Surrogate-model predictions

estimated HSE06 run on 4H-SiC, C_Si-Zn_C complex (remark: shallow levels aren't counted) finished: thermodynamic charge transition level (0/-1) from the valence band = 1.34 eV
ML-estimated HSE06 run on wurtzite GaN, nearest-neighbor pair of a Mn_i interstitial and an extra, interstitial Cu atom finished: binding energy (attraction positive) for Cu_i(+1) + Mn_i(+2) → Cu_i–Mn_i(+3) = -0.42 eV